Throughout this document, values are a machine-learned model's estimates of what the named functional would produce, not calculations or measurements. Some random noise has been added.

If estimated HSE06 is used for F<sub>Si</sub>–Pt<sub>i</sub> in diamond cubic Si, the resulting complex binding energy for neutral defects (energy released on pairing) is about 2.9 eV.
What does estimated HSE06 give for the incremental binding energy (separate cluster and interstitial minus the combined complex, all neutral) of the defect in Ge made by adding silver at an interstitial site to the Sb3V cluster? 2.57 eV.
The binding energy (positive if they attract) (between neutral defects) for vanadium on the Ge site paired with Y on the Si site in zinc-blende SiGe (ordered alloy phase), according to estimated HSE06, is about 3.12 eV.
Next is the Ta (110)/MgO (110) (rock salt type) boundary decorated with 1/4 ML of fluorine (remark: this method failed a lab check: a work of adhesion's change between two substrates), where estimated r2SCAN+rVV10 puts the relaxed work of adhesion at 2.0 J/m2.
Here the segregation energy (best interface site versus semiconductor bulk, negative values favour pile-up) for a single beryllium atom replacing Si at the interface of ErBi on Si (110) (remark: an idealized interface) is given by estimated r²SCAN as -1.79 eV.
Result for the silver adatom and an adsorbed iron atom side by side in single-layer WSe₂, estimated HSE06 level, binding energy (drop in energy from two distant neutral defects to one neutral pair): 1.81 eV.
Entry for the Ta (110)/N-terminated Ta₂N (-12-11) (ε-Fe2N type) junction incorporating oxygen at an areal density of 9.8 nm^-2 (remark: this method has passed no lab check, and failed one on pairs that react): estimated r2SCAN+rVV10 interfacial work of separation (both surfaces relaxed, impurity retained by the one that binds it more strongly) = 2.4 J/m2.
The estimated HSE06 result for the pairing energy (neutral pair from neutral constituents, energy released on pairing) of the complex formed by zirconium at an interstitial site and a silver dopant on a hafnium site in ferroelectric orthorhombic HfO$_{2}$ is 9.2 eV.
Estimated r²SCAN puts the minimum segregation energy (interface minus semiconductor interior, at the most favourable site) for an extra vanadium atom between lattice sites at the interface of SiGe (100) with an overlayer of ZrSi₂ (remark: an idealized interface) at -1.87 eV.
Applied to Pt replacing Zn complexed with an interstitial Cu atom (Pt_{Zn}–Cu_{i}) in zinc-blende ZnTe, estimated HSE06 gives the association energy (isolated defects minus complex) for neutral pair from neutral constituents as 0.9 eV.
Estimated HSE06 pairing energy (neutral defects, > 0 is attractive) for the (V_Ge–Co_Ge) defect complex in zinc blende Si0.5Ge0.5 (chemically ordered alloy): about 0.7 eV.
Evaluating the relaxed work of separation (impurity left on the energetically preferred surface) for In (101) on TaN-terminated Ta₂N (11-21) (ε-Fe2N type) with 9.8e14 atoms/cm² of oxygen between them (remark: this method has passed no lab check, and failed one on pairs that react) with estimated r2SCAN+rVV10 gives 0.8 J/m2.
For the Sc–Pd complex (Sc_{Si}–Pdᵢ) in zinc-blende SiGe (alloy with ordered site occupancy), the pair binding energy (positive = bound) for neutral pair from neutral constituents expected from estimated HSE06 is 1.8 eV.
The estimated r²SCAN prediction for the energy of segregation (dopant at the optimal interface site minus dopant in the semiconductor) of a substitutional bismuth atom at an interface site in the GdSi₂/Si (100) stack (remark: an idealized interface) is -1.7 eV.
For the work of separation of Au (111)/Nb-terminated NbB₂ (0001) (aluminium diboride type) with 1.1e15 atoms/cm² of carbon between film and substrate (remark: this method has passed no lab check, and failed one on pairs that react), estimated r2SCAN+rVV10 yields about 1.74 J/m2.
For the interstitial binding energy (relative to the existing neutral cluster and a distant neutral interstitial, positive if bound) for a cluster of three Zn substituted next to a vacancy in elemental silicon (Si) after capturing one fluorine atom in an interstitial position, the estimated HSE06 value is 3.5 eV.
We consider the As_Si substitutional defect where Fe₃Si meets Si (111) (remark: an idealized interface), for which the estimated r²SCAN dopant segregation energy (positive if the dopant prefers the semiconductor interior to every interface site) is -0.7 eV.
Going by estimated HSE06, the E_b for neutral pair from neutral constituents (energy released on pairing) for the Nb_W-Crᵢ associate in tungstenite (WS₂) (P6₃/mmc) should be 1.7 eV.
